# ML estimates (not calculations)

Compound; Symmetry; Case; Functional; Result
PbBi8Si7O28; No. 8; temp. 300 K; ML-r2SCAN meta-GGA; monoisotopic lattice thermal conductivity 1.15 W/mK
C30H24N4O2; No. 1; temp. 300 K; ML-r²SCAN+rVV10; monoisotopic lattice thermal conductivity 1.75 W/mK
LiRb3Ir2O6; C2/m; at 300 K; ML-r2SCAN meta-GGA; monoisotopic lattice thermal conductivity 2.44 W/mK
AlSb3(AsO4)6; No. 146; temp. 300 K; ML-r2SCAN meta-GGA; monoisotopic lattice thermal conductivity 2.80 W/mK
BaAgInTe2; R3m; at 300 K; ML-r2SCAN meta-GGA; monoisotopic lattice thermal conductivity 0.61 W/mK
GePaO4; No. 14; temp. 300 K; ML-r2SCAN meta-GGA; monoisotopic lattice thermal conductivity 4.2 W/mK
MgCa4S5; No. 119; temperature: 300; ML-r2SCAN meta-GGA; lattice contribution to the thermal conductivity at room temperature (directional average, single isotope per element, r2SCAN + BTE) 10.1 W/mK
lanthanum scandate (LaScO3); No. 62; temp. 300 K; ML-r2SCAN meta-GGA; monoisotopic lattice thermal conductivity 5.0 W/mK
chalcopyrite silver aluminum telluride; -; temp. 300 K; ML-r²SCAN+rVV10; monoisotopic lattice thermal conductivity 1.50 W/mK
Na3MoO4F; No. 129; temp. 300 K; ML-r2SCAN meta-GGA; monoisotopic lattice thermal conductivity 1.58 W/mK
Ca3Sc4O9; No. 38; temperature: 300; ML-r2SCAN meta-GGA; lattice contribution to the thermal conductivity at room temperature (directional average, single isotope per element, r2SCAN + BTE) 4.0 W/mK
BaMnPoSeO6; No. 44; temp. 300 K; ML-r2SCAN meta-GGA; monoisotopic lattice thermal conductivity 1.29 W/mK